Learned estimates of DFT results for known or invented materials:

When orthorhombic BaMg5Ge2 [Immm] is calculated with ML-DFT-r2SCAN, the mean interband ε2 from 800 to 2500 nm is 21.7.

We ran ML-DFT-r2SCAN on monoclinic Hf4AsTe5 [C2/m] and found that its interband ε2 (0.75 eV) is 9.0.

We ran ML-DFT-r2SCAN on monoclinic CaSnTiO5 [C2/c] and found that its highest polar longitudinal frequency is 819 cm-1.

When monoclinic Ba2Pd6LiGa [C2/m] is calculated with ML-DFT-r2SCAN, the resistivity times mean free path along worst axis is 44.0 ×10⁻¹⁶ Ω m².

When hexagonal Y4AlZn8CoCu6 [P-62m] is calculated with ML-DFT-r2SCAN, the universal anisotropy index is 0.56.

When triclinic Ru11H16ClNO2 [P-1] is calculated with ML-r2SCAN+rVV10, the hydrostatic bulk modulus is 83 GPa.

We ran ML-r2SCAN+rVV10 on monoclinic Y6Sb3TeSe2 [C2/m] and found that its longitudinal sound speed is 4.64 km/s.

When Ba9TaSb2P9O3 [Pnma] (at 300 K) is calculated with ML-r2SCAN+rVV10, the lattice thermal diffusivity is 1.10 mm²/s.